compound  functional  remark  V<sub>th</sub> shift [V]
a-SiO<sub>2</sub>/a-HfO<sub>2</sub> heterostructure with a ternary oxide interlayer of 75 cation% Pm and 25 cation% Be  ML-r2SCAN  a learned potential made the glass; this method failed a lab check; the HfO2 is largely crystalline  -0.442
a-SiO<sub>2</sub>/a-HfO<sub>2</sub> heterostructure with a ternary oxide interlayer of 75 cation% Nb and 25 cation% U  ML-r2SCAN  a learned potential made the glass; this method failed a lab check; the HfO2 is largely crystalline  -0.259
a-SiO<sub>2</sub>/a-HfO<sub>2</sub> heterostructure with a ternary oxide interlayer of 50 cation% In and 50 cation% Mo  ML-r2SCAN  a learned potential made the glass; this method failed a lab check; the HfO2 is largely crystalline  -0.205
a-SiO<sub>2</sub>/a-HfO<sub>2</sub> interface with TmO_x interlayer  ML-r2SCAN  a learned potential made the glass; this method failed a lab check; the HfO2 is largely crystalline  -0.244
amorphous SiO2/HfO2 with an oxide layer of 75% Be and 25% B  ML-r2SCAN  a learned potential made the glass; this method failed a lab check; the HfO2 is largely crystalline  0.077
a-SiO<sub>2</sub>/a-HfO<sub>2</sub> heterostructure with a ternary oxide interlayer of 75 cation% Gd and 25 cation% Eu  ML-r2SCAN  a learned potential made the glass; this method failed a lab check; the HfO2 is largely crystalline  -0.451
a-SiO<sub>2</sub>/a-HfO<sub>2</sub> heterostructure with a ternary oxide interlayer of 75 cation% Pb and 25 cation% Na  ML-r2SCAN  a learned potential made the glass; this method failed a lab check; the HfO2 is largely crystalline  -1.137
a-SiO<sub>2</sub>/a-HfO<sub>2</sub> heterostructure with a ternary oxide interlayer of 75 cation% Nd and 25 cation% Mo  ML-r2SCAN  a learned potential made the glass; this method failed a lab check; the HfO2 is largely crystalline  -0.445
a-SiO<sub>2</sub>/a-HfO<sub>2</sub> heterostructure with a ternary oxide interlayer of 75 cation% Sm and 25 cation% Po  ML-r2SCAN  a learned potential made the glass; this method failed a lab check; the HfO2 is largely crystalline  -0.734
a-SiO<sub>2</sub>/a-HfO<sub>2</sub> heterostructure with a ternary oxide interlayer of 75 cation% Pm and 25 cation% Ti  ML-r2SCAN  a learned potential made the glass; this method failed a lab check; the HfO2 is largely crystalline  -0.407
amorphous SiO2/HfO2 with an oxide layer of 75% Zr and 25% Ga  ML-r2SCAN  a learned potential made the glass; this method failed a lab check; the HfO2 is largely crystalline  -0.048
a-SiO<sub>2</sub>/a-HfO<sub>2</sub> heterostructure with a ternary oxide interlayer of 50 cation% Lu and 50 cation% Y  ML-r2SCAN  a learned potential made the glass; this method failed a lab check; the HfO2 is largely crystalline  -0.312
amorphous SiO2/HfO2 with an oxide layer of 50% Li and 50% W  ML-r2SCAN  a learned potential made the glass; this method failed a lab check; the HfO2 is largely crystalline  -0.651
a-SiO<sub>2</sub>/a-HfO<sub>2</sub> heterostructure with a ternary oxide interlayer of 75 cation% Li and 25 cation% Ca  ML-r2SCAN  a learned potential made the glass; this method failed a lab check; the HfO2 is largely crystalline  -0.852
amorphous SiO2/HfO2 with an oxide layer of 75% Cs and 25% Lu  ML-r2SCAN  a learned potential made the glass; this method failed a lab check; the HfO2 is largely crystalline  -1.739
a-SiO<sub>2</sub>/a-HfO<sub>2</sub> heterostructure with a ternary oxide interlayer of 75 cation% Te and 25 cation% Al  ML-r2SCAN  a learned potential made the glass; this method failed a lab check; the HfO2 is largely crystalline  -0.661